Machine-learning estimates, not calculations

compound  theory  remark  work of separation [J/m²]
Fe (110)/cubic perovskite-type KTaO3 (110) interface  ML-r²SCAN+rVV10  this method failed a lab check: a work of adhesion's change between two substrates  1.24
Ge (110) [Fd-3m] on CuBSe2 (101) [I-42d]  ML-r²SCAN+rVV10  -  1.23
FePt (101) [P4/mmm] on CdSe (110) [F-43m]  ML-r²SCAN+rVV10  this method failed a lab check: work of separation  1.3
HfTe5 (010) [Cmcm] on LiPd (10-11) [P-6m2]  ML-r²SCAN+rVV10  -  1.31
PdCoO2 (0001) [R-3m] on MoO2 (010) [P21/c]  ML-r²SCAN+rVV10  -  2.7
TaIr3 (111) [Pm-3m] on AlPO4 (0001) [P3121]  ML-r²SCAN+rVV10  this method failed a lab check: work of separation  1.94
PbTe (100) [Fm-3m] on RbN3 (001) [I4/mcm]  ML-r²SCAN+rVV10  -  0.35
Na (110)/rock salt-type ScN (001) interface  ML-r²SCAN+rVV10  this method failed its lab check  0.53
Ta2O5 (100) [C2/c] on SrCl2 (111) [Fm-3m]  ML-r²SCAN+rVV10  -  0.44
ThTe (110) [Pm-3m] on AgAlS2 (110) [I-42d]  ML-r²SCAN+rVV10  this method failed a lab check: work of separation  1.14
Cmce CoGe2(111) on P63/mcm Hf5Ge3(10-10)  ML-r²SCAN+rVV10  -  3.42
Cu (110) [Fm-3m] on CaPtO3 (010) [Cmcm]  ML-r²SCAN+rVV10  this method failed a lab check: work of separation  3.12
PrHg (110) [Pm-3m] on Ru (10-10) [P63/mmc]  ML-r²SCAN+rVV10  -  3.54
P21/c Pt5Se4(001) on Fm-3m Ir(111)  ML-r²SCAN+rVV10  -  2.31
NiGe (011) [Pnma] on Ti2GaN (0001) [P63/mmc]  ML-r²SCAN+rVV10  -  3.87
P-3m1 Sc2C(0001) on P-3m1 HfS2(0001)  ML-r²SCAN+rVV10  this method failed a lab check: work of separation  2.21
ZrRh3 (100) [Pm-3m] on LaRhO3 (001) [Pnma]  ML-r²SCAN+rVV10  this method failed a lab check: work of separation  3.43
CaSnO3 (001) [Pnma] on LaRhO3 (001) [Pnma]  ML-r²SCAN+rVV10  -  3.27
Co (10-10) [P63/mmc] on ThN (100) [Fm-3m]  ML-r²SCAN+rVV10  -  2.95
I4/m Nb5Se4(110) on Fm-3m Co2FeAl(111)  ML-r²SCAN+rVV10  -  2.25
Cu3NbSe4 (110) [P-43m] on CdP2 (100) [Pna21]  ML-r²SCAN+rVV10  -  0.76
TbHg (110) [Pm-3m] on Nb3Sn (110) [Pm-3n]  ML-r²SCAN+rVV10  -  3.08
Cu3Au (111)/rhombohedral perovskite-type LaAlO3 (10−10) interface  ML-r²SCAN+rVV10  this method failed a lab check: a work of adhesion's change between two substrates  0.88
TiSi2 (111) [Fddd] on Pd (111) [Fm-3m]  ML-r²SCAN+rVV10  -  4.09